Surrogate-model predictions

ML-HSE predicts that Zn on Ga's site next to interstitial Fe in zinc-blende GaAs (F-43m) (remark: shallow levels aren't counted) has a (0/1-) level relative to the valence band maximum of 1.14 eV. ML-HSE gives a pair made of Cd on the Hf site and a Hf monovacancy in polar orthorhombic HfO<sub>2</sub> (Pca2<sub>1</sub>) an association energy (Cd<sub>Hf</sub><sup>2-</sup> + V<sub>Hf</sub><sup>0</sup> ⇌ (Cd<sub>Hf</sub>-V<sub>Hf</sub>)<sup>2-</sup>, > 0 is attractive) of 0.67 eV. estimated HSE gives a pair made of Ba on the Ga site and Sn on the Ga site in monoclinic Ga<sub>2</sub>O<sub>3</sub> an association energy (Ba<sub>Ga</sub><sup>1-</sup> + Sn<sub>Ga</sub><sup>1+</sup> ⇌ (Ba<sub>Ga</sub>-Sn<sub>Ga</sub>)<sup>0</sup>, > 0 is attractive) of 0.38 eV. ML-HSE predicts that vacancy-mediated Lu diffusion on the Ga sublattice in zinc-blende GaP (F-43m) (q=-3) has a migration barrier of 2.33 eV. ML-estimated HSE gives a pair made of Se on the N site and H at an interstitial site in β-Si<sub>3</sub>N<sub>4</sub> (P6<sub>3</sub>/m) an association energy (Fermi energy at the valence band edge, > 0 is attractive) of -0.66 eV. ML-estimated HSE predicts that a pair made of antisite Si on the O sublattice and K at an interstitial site in α-quartz SiO<sub>2</sub> (P3<sub>2</sub>21) (remark: shallow levels aren't counted) has a (0/1-) level relative to the valence band maximum of 4.49 eV. ML-estimated HSE predicts that a pair made of B on a lattice site and Li on a lattice site in cubic diamond (C) has an association energy (B<sub>C</sub><sup>1-</sup> + Li<sub>C</sub><sup>0</sup> ⇌ (B<sub>C</sub>-Li<sub>C</sub>)<sup>1-</sup>, > 0 is attractive) of 0.96 eV. surrogate HSE predicts that O on N's site next to Y on Si's site in Si2N2O (Cmc21) (remark: shallow levels aren't counted) has a (1+/0) level's depth below the conduction band minimum of 6.1 eV. estimated HSE predicts that As on S's site next to Sc on Mo's site in 2H-MoS2 (P63/mmc) has an association energy (As<sub>S</sub><sup>1-</sup> + Sc<sub>Mo</sub><sup>1-</sup> ⇌ (As<sub>S</sub>-Sc<sub>Mo</sub>)<sup>2-</sup>, > 0 is attractive) of -0.26 eV. ML-predicted HSE gives a pair made of antisite In on the O sublattice and Mn on the In site in cubic In<sub>2</sub>O<sub>3</sub> an association energy (In<sub>O</sub><sup>4+</sup> + Mn<sub>In</sub><sup>1+</sup> ⇌ (In<sub>O</sub>-Mn<sub>In</sub>)<sup>5+</sup>, > 0 is attractive) of 0.87 eV. estimated HSE gives a pair made of As on the In site and Se on the P site in ZB InP an association energy (As<sub>In</sub><sup>1+</sup> + Se<sub>P</sub><sup>1+</sup> ⇌ (As<sub>In</sub>-Se<sub>P</sub>)<sup>2+</sup>, > 0 is attractive) of -0.3 eV. surrogate HSE gives a pair made of Ge on the Y site and Zn on the Y site in C-type Y<sub>2</sub>O<sub>3</sub> (remark: shallow levels aren't counted) a (1+/0) level's depth below the conduction band minimum of 4.6 eV.